Properties predicted by machine learning for materials that may not exist (not first-principles results)

We ran ML-r²SCAN+rVV10 on C17H14N4OS (#2) and found that its mean electron effective mass is 6.7 m_e.

When potassium lanthanum tin sulfide (K3La3SnS8) (#166) is calculated with ML-r²SCAN+rVV10, the mean electron effective mass is 0.45 m_e.

We ran ML-r²SCAN+rVV10 on Cu(IO3)(OK) (Pnma) and found that its mean electron effective mass is 5.5 m_e.

When strontium scandium thallium antimonide (SrScTlSb2) (#36) is calculated with ML-r²SCAN+rVV10, the mean electron effective mass is 0.55 m_e.

We ran ML-r²SCAN+U+rVV10 on CsTiSnBr6 (C2) and found that its mean electron effective mass is 13.9 m_e.

We ran ML-r²SCAN+U on cobalt aluminum fluoride (CoAlF6) (#2) and found that its mean electron effective mass is 29 m_e.

We ran ML-r²SCAN+U+rVV10 on Tl2MnCl5 (Cm) and found that its mean electron effective mass is 2.73 m_e.

When Cs2AgVTeS3 (#9) is calculated with ML-r²SCAN+rVV10, the mean electron effective mass is 4.2 m_e.

When Ta4V2Ga9Se4O31 (C2/m) is calculated with ML-r²SCAN, the mean electron effective mass is 7.1 m_e.

When Y2Ga6SeS11 (#8) is calculated with ML-r²SCAN+rVV10, the mean electron effective mass is 0.43 m_e.

When stranskiite (CuZn2(AsO4)2) is calculated with ML-r²SCAN, the mean electron effective mass is 14.4 m_e.

When CaRuCl6 (C2/m) is calculated with ML-r²SCAN+rVV10, the mean electron effective mass is 13.4 m_e.